# Values estimated by a neural network for real and hypothetical materials

With ML-r²SCAN+rVV10, we obtain for the (010) surface of SiO2Br (P21/c) an ionization potential of 7.09 eV.
Calculations on the (100) surface of Y12CuIr5 (Immm) with ML-r2SCAN meta-GGA yield a surface energy of 1.11 J/m².
With ML-r2SCAN meta-GGA, we obtain for the (001) surface of CaAu11Al (C2/m) a work function of 4.70 eV.
Calculations on AlSn/a-Al2O3 with ML-r2SCAN meta-GGA (remark: a learned potential made the glass) yield a unrelaxed work of separation of 1.12 J/m².
Calculations on Pd5InBa2 (I4/mmm) with ML-r²SCAN+rVV10 yield an energy of formation of -0.55 eV per atom.
Calculations on the (10-13) facet of CeCuSb (P63/mmc) with ML-r2SCAN meta-GGA yield a work function of 3.17 eV.
With ML-r2SCAN meta-GGA, we obtain for Sc2PbN (P63/mmc) a shear modulus of 73 GPa.
Calculations on a dilute Zr solute in Fe (Pm-3n) with ML-r2SCAN meta-GGA yield a heat of solution from its element of 0.63 eV.
Calculations on Pb2Hg2NiAs3 (P63/mmc) with ML-HSE06 hybrid DFT yield a predicted band gap of 0.00 eV.
Calculations on non-crystalline silicon boron phosphorus aluminum oxide (B/(Si+B+P+Al) = 0.27, P/(Si+B+P+Al) = 0.17, Al/(Si+B+P+Al) = 0.13) with ML-r²SCAN+rVV10 (remark: a learned potential made the glass) yield a density of 2.20 g/cm³.
Calculations on Fe3Ca/a-Al2O3 with ML-r2SCAN meta-GGA (remark: a learned potential made the glass) yield a unrelaxed work of separation of 2.20 J/m².
Calculations on Y3Sc3V4Fe2O19 (C2/c) with ML-r²SCAN, quasi-harmonic to first order yield a mean linear thermal expansion at 300 K by r2SCAN of 8.1 10⁻⁶/K.